Approximate values from a learned model for materials that may not exist.

Task: estimate the ML-r2SCAN+rVV10 with HSE06 band edges result for W₂C(101) (Pbcn)/Rb₃P(0001) (P6₃/mmc) (remark: this method failed a lab check).
Answer: n-SBH -0.3 eV

Q: What does ML-r2SCAN meta-GGA give for Ca1 La1 O2 [P4mm]?
A: The bulk modulus K is 100 GPa.

Task: estimate the ML-r2SCAN meta-GGA result for a (100)-oriented surface of Ca1 Hg5 S8 Zn2 [P4̄2m].
Answer: E_vac − E_VBM 6.0 eV

Task: estimate the ML-r2SCAN meta-GGA result for glassy Al₀.₆₈Si₀.₂₃Hf₀.₀₉O₁.₆₆ (remark: a learned potential made the glass).
Answer: low-frequency dielectric constant 8

Q: What does ML-r2SCAN with HSE06's shift give for glassy C₀.₄₄Se₀.₄₃Te₀.₁₃ (remark: a learned potential made the glass; this method failed a lab check)?
A: The estimated E_g (Tauc) is 1.8 eV.

Task: estimate the ML-r2SCAN with HSE06 band edges result for a H interstitial in S3 Sn1 Sr1 [Pnma] (under the most favorable growth conditions for the defect) (remark: further charges may be stable).
Answer: formation energy for E_F in the middle of the band gap 0.7 eV

Q: What does ML-r2SCAN meta-GGA give for Dy8 Ga3 Li2 Lu7 O28 [P1̄]?
A: The bulk modulus K is 147 GPa.

Q: What does ML-r2SCAN meta-GGA give for Al1 Cd2 Cs1 Te4 [I4̄2m]?
A: The formation energy is -0.7 eV atom⁻¹.

Task: estimate the ML-r2SCAN meta-GGA result for largely disordered Mg3Al on amorphous ZrO2 (remark: a learned potential made the glass).
Answer: unrelaxed work of separation 2.4 J/m2

Q: What does ML-r2SCAN meta-GGA give for Lu4 Mn1 S12 Sn2 Y2 [P1]?
A: The shear modulus G is 29 GPa.

Q: What does ML-r2SCAN with HSE06 band edges give for Zr at the La position in La2 Mo1 O6 [I4₁/acd] (remark: further charges may be stable)?
A: The (0/+) CTL above the VBM is 3.0 eV.

Q: What does ML-r2SCAN meta-GGA give for a (551)-oriented surface of Ga16 Hf6 Pd7 [Fm3̄m]?
A: The E_vac − E_F is 4.4 eV.

Q: What does ML-HSE06+D3 give for Be4Te3Se [Pmm2]?
A: The estimated band gap is 2.5 eV.

Q: What does ML-r2SCAN meta-GGA give for a (110)-oriented surface of Ag3 Au1 Ir3 Sb9 [P4mm]?
A: The E_surf is 0.7 J/m2.

Task: estimate the ML-r2SCAN on a learned potential's paths result for Cu migration by the vacancy mechanism in CuInSe2 [I-42d] (charge: 1, path: the easiest).
Answer: migration barrier 1.1 eV

Task: estimate the ML-r2SCAN meta-GGA result for Fe2 Ga1 Ti1 [Fm3̄m] (remark: without LO-TO splitting).
Answer: highest Γ-point phonon frequency 283 cm-1